Estimated by a model fitted to DFT

formula & case & functional & migration barrier [eV] \\
\hline
3C-silicon carbide & carbon-vacancy-assisted migration of carbon-site tin, q = +1 & ML-r²SCAN & 7.24 \\